Estimates from a network trained on simulations for materials that may not exist (not calculations).

Task: estimate the ML-HSE06 result for amorphous Ga$_{0.04}$Ge$_{0.33}$Se$_{0.63}$ (remark: a learned potential made the glass).
Answer: estimated energy gap excluding band tails 2.11 eV

Q: What does ML-HSE06 give for amorphous silicon strontium scandium oxynitride (Sr/(Si+Sr+Sc) = 0.36, Sc/(Si+Sr+Sc) = 0.07, N/(N+O) = 0.22) (remark: a learned potential made the glass)?
A: The estimated electronic band gap taking tail states into account is 4.37 eV.

Q: What does ML-r2SCAN+D3 give for amorphous Ge$_{0.1}$Si$_{0.05}$Te$_{0.19}$Se$_{0.66}$ (remark: a learned potential made the glass)?
A: The estimated energy gap excluding band tails is 1.44 eV.

Q: What does ML-HSE06 give for amorphous Al46Si40Sr14 oxynitride with 18% N (remark: a learned potential made the glass)?
A: The estimated electronic band gap taking tail states into account is 4.44 eV.

Q: What does ML-HSE06 give for amorphous Si$_{0.31}$As$_{0.12}$Te$_{0.27}$Se$_{0.3}$ (remark: a learned potential made the glass)?
A: The estimated energy gap excluding band tails is 2.14 eV.

Q: What does ML-HSE06 give for amorphous Al$_{0.52}$Sr$_{0.34}$Ga$_{0.14}$O$_{1.33}$ (remark: a learned potential made the glass)?
A: The estimated electronic band gap taking tail states into account is 4.75 eV.

Task: estimate the ML-HSE06 result for amorphous tantalum oxynitride (N/(N+O) = 0.37) (remark: a learned potential made the glass).
Answer: estimated electronic band gap taking tail states into account 3.13 eV

Task: estimate the ML-HSE06 result for amorphous Si69Ti31 oxide (remark: a learned potential made the glass).
Answer: estimated electronic band gap taking tail states into account 4.82 eV

Task: estimate the ML-r2SCAN result for amorphous S59La36Ti5 oxynitride with 36% N (remark: a learned potential made the glass).
Answer: estimated electronic band gap taking tail states into account 2.35 eV

Q: What does ML-r2SCAN give for amorphous La$_{0.48}$Si$_{0.3}$Y$_{0.22}$O$_{1.65}$ (remark: a learned potential made the glass)?
A: The estimated electronic band gap taking tail states into account is 4.34 eV.

Task: estimate the ML-r2SCAN result for amorphous Si$_{0.77}$Al$_{0.12}$La$_{0.11}$O$_{1.89}$ (remark: a learned potential made the glass).
Answer: estimated electronic band gap taking tail states into account 4.46 eV

Task: estimate the ML-r2SCAN result for amorphous As78Ti22 oxide (remark: a learned potential made the glass).
Answer: estimated electronic band gap taking tail states into account 3.09 eV

Q: What does ML-HSE06 give for amorphous Al$_{0.49}$La$_{0.28}$Si$_{0.23}$O$_{1.615}$ (remark: a learned potential made the glass)?
A: The estimated electronic band gap taking tail states into account is 5.50 eV.

Q: What does ML-HSE06 give for amorphous Sn$_{0.25}$Te$_{0.45}$Se$_{0.3}$ (remark: a learned potential made the glass)?
A: The estimated energy gap excluding band tails is 1.34 eV.

Q: What does ML-r2SCAN give for amorphous strontium silicon magnesium oxynitride (Si/(Sr+Si+Mg) = 0.31, Mg/(Sr+Si+Mg) = 0.08, N/(N+O) = 0.2) (remark: a learned potential made the glass)?
A: The estimated electronic band gap taking tail states into account is 2.53 eV.

Task: estimate the ML-r2SCAN result for amorphous titanium silicon oxynitride (Si/(Ti+Si) = 0.28, N/(N+O) = 0.24) (remark: a learned potential made the glass).
Answer: estimated electronic band gap taking tail states into account 2.07 eV

Q: What does ML-HSE06 give for amorphous Ga$_{0.09}$Sb$_{0.55}$S$_{0.36}$ (remark: a learned potential made the glass)?
A: The estimated energy gap excluding band tails is 1.48 eV.

Q: What does ML-r2SCAN+D3 give for amorphous Si25Ge11Sb13Te44Se7 (remark: a learned potential made the glass)?
A: The estimated energy gap excluding band tails is 1.23 eV.

Task: estimate the ML-r2SCAN+D3 result for amorphous As$_{0.22}$Te$_{0.72}$Se$_{0.06}$ (remark: a learned potential made the glass).
Answer: estimated energy gap excluding band tails 0.95 eV

Task: estimate the ML-HSE06 result for amorphous Ge$_{0.24}$As$_{0.33}$Se$_{0.43}$ (remark: a learned potential made the glass).
Answer: estimated energy gap excluding band tails 1.91 eV

Task: estimate the ML-r2SCAN result for amorphous Y$_{0.6}$La$_{0.29}$Ta$_{0.11}$O$_{1.61}$ (remark: a learned potential made the glass).
Answer: estimated electronic band gap taking tail states into account 3.95 eV

Q: What does ML-HSE06 give for amorphous Ge$_{0.74}$Al$_{0.13}$Y$_{0.13}$O$_{1.87}$ (remark: a learned potential made the glass)?
A: The estimated electronic band gap taking tail states into account is 4.75 eV.

Task: estimate the ML-HSE06 result for amorphous Al$_{0.52}$La$_{0.25}$Ta$_{0.23}$O$_{1.73}$ (remark: a learned potential made the glass).
Answer: estimated electronic band gap taking tail states into account 5.26 eV

Task: estimate the ML-HSE06 result for amorphous lanthanum silicon aluminum oxynitride (Si/(La+Si+Al) = 0.44, Al/(La+Si+Al) = 0.03, N/(N+O) = 0.37) (remark: a learned potential made the glass).
Answer: estimated electronic band gap taking tail states into account 3.95 eV